Machine-learning estimates, not calculations

{"compound": "film of CoAl(110) on LaGaO₃(120)", "method": "ML-predicted r²SCAN+rVV10", "remark": "this method failed a lab check: a work of adhesion's change between two substrates", "ideal work of separation (W_sep) [J m⁻²]": 1.35}
{"compound": "Fm-3m Mg2Si(111) on Pm-3m KTaO3(110)", "method": "ML-predicted r²SCAN+rVV10", "separation work [J m⁻²]": 1.24}
{"compound": "VIr₃(100) [Pm-3m] deposited on W(100) [Im-3m]", "method": "ML-predicted r²SCAN+rVV10", "separation work [J m⁻²]": 6.27}
{"compound": "Pt₂Ge(10-10) [P-62m] deposited on YbSi₂(11-20) [P6/mmm]", "method": "ML-predicted r²SCAN+rVV10", "separation work [J m⁻²]": 3.24}
{"compound": "FePd(101) [P4/mmm] deposited on HgCdTe₂(100) [P-4m2] [zincblende (110)]", "method": "ML-predicted r²SCAN+rVV10", "remark": "this method failed a lab check: work of separation", "separation work [J m⁻²]": 1.56}
{"compound": "VH₂(110) [Fm-3m] deposited on CuInS₂(101) [I-42d]", "method": "ML-predicted r²SCAN+rVV10", "remark": "this method failed a lab check: work of separation", "separation work [J m⁻²]": 1.3}
{"compound": "Pm-3m NbO(100) on Fm-3m Rh2P(110)", "method": "ML-predicted r²SCAN+rVV10", "separation work [J m⁻²]": 3.64}
{"compound": "PrMg(110) [Pm-3m] deposited on Pt₃Si(11-1) [C2/m]", "method": "ML-predicted r²SCAN+rVV10", "separation work [J m⁻²]": 3.51}
{"compound": "Rh(111) on PdSi(111) (MnP structure)", "method": "ML-predicted r²SCAN+rVV10", "remark": "this method has passed no lab check, and failed one on pairs that react", "ideal work of separation (W_sep) [J m⁻²]": 3.97}
{"compound": "Fe₃Al(110) [Fm-3m] deposited on AgInS₂(110) [I-42d]", "method": "ML-predicted r²SCAN+rVV10", "remark": "this method failed a lab check: work of separation", "separation work [J m⁻²]": 2.26}
{"compound": "CaO₂(001) [I4/mmm] deposited on BaMg₂Sb₂(10-11) [P-3m1]", "method": "ML-predicted r²SCAN+rVV10", "separation work [J m⁻²]": 0.61}
{"compound": "P6/mmm VB2(10-12) on Fm-3m Pt(100)", "method": "ML-predicted r²SCAN+rVV10", "separation work [J m⁻²]": 5.01}
{"compound": "FePt(101) [P4/mmm] deposited on MoB₂(10-14) [R-3m]", "method": "ML-predicted r²SCAN+rVV10", "separation work [J m⁻²]": 3.27}
{"compound": "P63/mmc Pr(0001) on P63/mmc Ti2AlC(0001)", "method": "ML-predicted r²SCAN+rVV10", "separation work [J m⁻²]": 2.71}
{"compound": "P-3m1 HfSe2(0001) on Pnma YCuS2(001)", "method": "ML-predicted r²SCAN+rVV10", "separation work [J m⁻²]": 0.31}
{"compound": "C2/m Ta2Te3(20-1) on P-3m1 Zr5Te6(10-11)", "method": "ML-predicted r²SCAN+rVV10", "separation work [J m⁻²]": 0.34}